Estimates, from a fitted model

Columns: ML-estimated transverse acoustic velocity [km/s]; ML-estimated thermal conductivity [W/mK]
Ti$_{2}$AlB$_{0.3}$N$_{0.7}$ = 5.2 19.0
MoC = 5.1 130
Sn$_{0.99}$B$_{0.01}$ = 1.67 41.4
Ge12 Rh19 = 2.52 6.7
Ag$_{2}$S$_{0.9}$Se$_{0.1}$ = 1.15 0.272
Br4 I1 Mn2 Na1 = 1.42 0.92
Zn3Bi2 = 1.41 1.81
Al2 As4 O9 = 2.48 3.51
CeNiP = 2.75 3.32
Cr$_{0.95}$Er$_{0.05}$Te$_{1.6}$ = 1.97 1.60
Hf0.65Ti0.35 = 2.15 19.9
Mg1.77Zn0.23Si = 4.55 4.24
Y$_{3}$Rh$_{0.8}$Pt$_{0.2}$ = 1.90 1.00
S1 Sb1 Se1 (P$\bar{3}$m1, no. 164) = 1.73 1.32
B0.015Pt0.06C1.017Pd0.94 = 2.37 16.0
La1 Mn2 = 1.90 3.41
Ag$_{0.95}$I$_{0.05}$ = 1.57 132
N1 Rh3 = 3.07 22.0
MnGeSb2 = 2.08 8.6
As4 Be2 Ge1 Sn1 = 3.10 13.6
C1 Si4 = 5.9 53
Cr1 F7 In1 Na1 = 2.46 1.93
Ag3 I6 Lu1 = 1.07 0.290
Co3 Cs1 Ge2 O8 = 2.60 2.75
TiB$_{1.773}$Te$_{0.197}$ = 6.0 39.2
ScNi0.6Co0.4Sb = 2.99 5.0
Mn1 Pr6 Te2 = 1.86 1.55
disodium cyanamide (Na$_{2}$CN$_{2}$) = 2.91 6.2
barium cuprate (BaCuO$_{2}$) = 2.50 2.77
K$_{1.0368}$Na$_{0.0432}$Mn$_{0.93}$Ge$_{0.99}$ = 2.21 2.69
H4 O6 S1 Sr1 = 2.33 1.04